Surrogate-model predictions

estimated r2SCAN+rVV10 predicts that Fm-3m ScB12(100) on Fm-3m Cu(111) has a work of separation of 2.9 J/m². estimated r2SCAN+rVV10 gives C2/m NbAs2(001) on Cmc21 Ge2ON2(010) (remark: this method failed a lab check: work of separation) a work of separation of 2.8 J/m². estimated r2SCAN+rVV10 predicts that a silver(111) coating on FeB-structured titanium monosilicide (001) (remark: this method has passed no lab check, and failed one on pairs that react) has a work of separation of 2.2 J/m². estimated r2SCAN+rVV10 gives LaMg3(110) (Fm-3m) grown on HfMo2(100) (Fd-3m) a work of separation of 2.9 J/m². estimated r2SCAN+rVV10 gives PdGa(111) (P2_13) grown on iron diarsenide (001) (Pnnm) (remark: this method failed a lab check: work of separation) a work of separation of 2.5 J/m². estimated r2SCAN+rVV10 predicts that platinum manganese (110) (P4/mmm) grown on LiPd(10-11) (P-6m2) has a work of separation of 3 J/m². estimated r2SCAN+rVV10 predicts that pentatantalum trisilicide (211) (I4/mcm) grown on nickel(100) (Fm-3m) has a work of separation of 4.8 J/m². estimated r2SCAN+rVV10 predicts that magnesium orthogermanate (111) (Fd-3m) grown on silver selenate (001) (Fddd) has a work of separation of 1.9 J/m². estimated r2SCAN+rVV10 predicts that P-3m1 PdTe2(0001) on P4/mmm MnIr(110) has a work of separation of 2.4 J/m². estimated r2SCAN+rVV10 predicts that Ti3B4(001) (Immm) grown on silicon nitride (11-20) (P6_3/m) (remark: this method failed a lab check: work of separation) has a work of separation of 3.1 J/m². estimated r2SCAN+rVV10 predicts that an AgMg(110) coating on O-ended delafossite-structured PtCoO2(01−11) (remark: this method has passed no lab check, and failed one on pairs that react) has a work of separation of 2.6 J/m². estimated r2SCAN+rVV10 predicts that titanium monosilicide (110) (Pnma) grown on silica(001) (I-42d) (remark: this method failed a lab check: work of separation) has a work of separation of 2.1 J/m². estimated r2SCAN+rVV10 predicts that scandium monosilicide (010) (Cmcm) grown on tantalum nitride (11-20) (P-6m2) has a work of separation of 2.8 J/m². estimated r2SCAN+rVV10 predicts that Ti2GaN(0001) (P6_3/mmc) grown on TiW(110) (Fd-3m) [bcc (110)] has a work of separation of 4.8 J/m². estimated r2SCAN+rVV10 predicts that tantalum(110) (Im-3m) grown on niobium diantimonide (10-1) (C2/m) has a work of separation of 2.6 J/m². estimated r2SCAN+rVV10 predicts that tungsten monoboride (001) (I4_1/amd) grown on cesium auride (110) (Pm-3m) (remark: this method failed a lab check: work of separation) has a work of separation of 1.1 J/m². estimated r2SCAN+rVV10 gives mercuric fluoride (110) (Fm-3m) grown on cadmium oxide (100) (Fm-3m) a work of separation of 1 J/m². estimated r2SCAN+rVV10 gives barium oxide (100) (Fm-3m) grown on praseodymium bromide (10-11) (P6_3/m) a work of separation of 0.3 J/m². estimated r2SCAN+rVV10 gives Imm2 Cu2GeTe3(010) on P42/nmc Nb4O5(201) a work of separation of 1.2 J/m². estimated r2SCAN+rVV10 predicts that titanium dioxide (112) (I4_1/amd) grown on strontium titanate (110) (Pm-3m) has a work of separation of 1.6 J/m². estimated r2SCAN+rVV10 predicts that Hf2Te(001) (C2/m) grown on copper(I) chloride (100) (F-43m) (remark: this method failed a lab check: work of separation) has a work of separation of 1 J/m². estimated r2SCAN+rVV10 predicts that PrMg(100) (Pm-3m) grown on hafnium nitride (100) (Fm-3m) has a work of separation of 1.7 J/m². estimated r2SCAN+rVV10 gives tantalum digermanide (0001) (P6_222) grown on TiTc(100) (Pm-3m) a work of separation of 4.6 J/m². estimated r2SCAN+rVV10 predicts that Ag3PSe4(010) (Pmn2_1) grown on TlErS2(0001) (R-3m) has a work of separation of 0.3 J/m².